Surrogate-model predictions

Calculations on I41/amd Mo2N(101) on Cmcm V2B3(111) with surrogate r2SCAN+rVV10 yield a work of separation (WoS) of 4.66 J/m^2.
Calculations on Sr2NBr (0001) on PtS (100) with surrogate r2SCAN+rVV10 yield a work of separation (WoS) of 0.48 J/m^2.
With surrogate r2SCAN+rVV10, we obtain for P63/mmc AuSn(0001) on Fd-3m ScNi2(111) a work of separation (WoS) of 3.08 J/m^2.
Calculations on InVO4 (010) on ZrSiO4 (100) with surrogate r2SCAN+rVV10 yield a work of separation (WoS) of 2.27 J/m^2.
With surrogate r2SCAN+rVV10, we obtain for Mo3B2 (100) on cubic GeTe (111) (remark: this method failed a lab check: work of separation) a work of separation (WoS) of 2.84 J/m^2.
With surrogate r2SCAN+rVV10, we obtain for NdCd (110) on LiB3O5 (100) (remark: this method failed a lab check: work of separation) a work of separation (WoS) of 1.03 J/m^2.
Calculations on Zr3Te (110) on Mo3Ga (110) with surrogate r2SCAN+rVV10 yield a work of separation (WoS) of 4.73 J/m^2.
With surrogate r2SCAN+rVV10, we obtain for TaC (100) on TmN (100) (remark: this method failed a lab check: work of separation) a work of separation (WoS) of 1.48 J/m^2.
With surrogate r2SCAN+rVV10, we obtain for the Ga (010)/Sc2Si2O7 (110) interface (remark: this method failed a lab check: a work of adhesion's change between two substrates) an interfacial cleavage energy of 0.55 J/m^2.
Calculations on P63/mmc Ti3Al(10-10) on P4/mbm Nb3Si2(111) with surrogate r2SCAN+rVV10 yield a work of separation (WoS) of 4.43 J/m^2.
With surrogate r2SCAN+rVV10, we obtain for P42/mnm IrO2(101) on F-43m NbFeSb(110) (remark: this method failed a lab check: work of separation) a work of separation (WoS) of 3.46 J/m^2.
With surrogate r2SCAN+rVV10, we obtain for AgI (110) on PtP2 (110) a work of separation (WoS) of 0.67 J/m^2.